Values estimated by a neural network for possibly hypothetical materials:

When a lithium dopant on a cadmium site in CdCu2S2Se2Sn (space group C2, No. 5) is calculated with ML-r²SCAN with HSE06 band edges (remark: further charges may be stable), the (0/1-) level relative to the valence band maximum is 0.03 eV. When a chlorine dopant on an oxygen site in orthorhombic BaGeO3 (in the growth that favours it most) is calculated with ML-r²SCAN with HSE06 band edges (remark: further charges may be stable), the ΔH_f (E_F = E_VBM + E_g/2) is 1.25 eV. We ran ML-r²SCAN+rVV10 on ordered LaI2.5Br0.5 (space group Pm, No. 6) and found that its m_h is 1.31 m_0. When Ba2CoSc (space group I4/mmm, No. 139) is calculated with ML-r²SCAN, the B_0 is 15.8 GPa.